| Compound | Space group | Functional | Compression modulus [GPa] |
|---|---|---|---|
| tetragonal Ni$_{12}$Ga$_{3}$Ge | P4/mmm | ML-r2SCAN | 206 |